## Hf2Ga5CoPt3 [P4/mmm]
ML-r²SCAN results
max. phonon frequency: 268 cm^-1

## GaZrO3 [C2/c]
ML-r2SCAN+U results
max. phonon frequency: 805 cm^-1

## Ca5Cr3O12Br [P63]
ML-r2SCAN+U results
max. phonon frequency: 906 cm^-1

## Ba8MgNi7F32 [C2/m]
ML-r2SCAN+U results
max. phonon frequency: 540 cm^-1

## Sr6Ti3Te8S4 [P1]
ML-r2SCAN+rVV10 results
max. phonon frequency: 412 cm^-1

## CuS2O5 [C2/c]
ML-r2SCAN+rVV10 results
max. phonon frequency: 1154 cm^-1

## Y3CuInS7 [P63]
ML-r²SCAN results
max. phonon frequency: 361 cm^-1

## LaMgPO [R-3m]
ML-r²SCAN results
max. phonon frequency: 531 cm^-1

## TcSi2 [I41/amd]
ML-r²SCAN results
max. phonon frequency: 463 cm^-1

## LiBaP [P-62m]
ML-r2SCAN+rVV10 results
max. phonon frequency: 386 cm^-1

## Ti6CO [P-31c]
ML-r²SCAN results
max. phonon frequency: 630 cm^-1

## Na2ZnZrO4 [Pc]
ML-r²SCAN results
max. phonon frequency: 724 cm^-1

## Sr9Fe6Te2SeO15 [P321]
ML-r²SCAN results
max. phonon frequency: 712 cm^-1

## SrCd2Ni4Bi3 [R32]
ML-r²SCAN results
max. phonon frequency: 209 cm^-1

## C4H7OF [P-1]
ML-r2SCAN+rVV10 results
max. phonon frequency: 3187 cm^-1

## PbTe2 [Pa-3]
ML-r2SCAN+rVV10 results
max. phonon frequency: 163 cm^-1

## IrSbPo [P213]
ML-r²SCAN results
max. phonon frequency: 202 cm^-1

## In2SeS4 [I4/m]
ML-r2SCAN+rVV10 results
max. phonon frequency: 366 cm^-1

## Cs4Rb2Ti2GeO9 [Cmcm]
ML-r²SCAN results
max. phonon frequency: 873 cm^-1

## CaTa2O3(PO4)2 [C2/c]
ML-r²SCAN results
max. phonon frequency: 1232 cm^-1

## Sr2GeS4 [Pnma]
ML-r2SCAN+rVV10 results
max. phonon frequency: 422 cm^-1

## Sr4OI6 [P63mc]
ML-r2SCAN+rVV10 results
max. phonon frequency: 370 cm^-1

## BZT (barium zinc tantalum oxide)
ML-r²SCAN results
max. phonon frequency: 813 cm^-1

## Ca2MgSbAs [Cmc21]
ML-r2SCAN+rVV10 results
max. phonon frequency: 316 cm^-1

## BiCrWO6 [Pna21]
ML-r2SCAN+U results
max. phonon frequency: 876 cm^-1

## Cs3ScTe3As4 [P1]
ML-r2SCAN+rVV10 results
max. phonon frequency: 283 cm^-1

## CaTi(CO3)2 [R-3]
ML-r2SCAN+U results
max. phonon frequency: 1557 cm^-1

## LuTe2Se2IO9 [P-1]
ML-r²SCAN results
max. phonon frequency: 832 cm^-1

## SrCa3F8 [Pm-3m]
ML-r²SCAN results
max. phonon frequency: 449 cm^-1

## Bi3GaSe6 [R3m]
ML-r2SCAN+rVV10 results
max. phonon frequency: 227 cm^-1

## CaNaB9O15 [R3c]
ML-r²SCAN results
max. phonon frequency: 1613 cm^-1

## LiGa(NH2)4 [P1]
ML-r2SCAN+rVV10 results
max. phonon frequency: 3661 cm^-1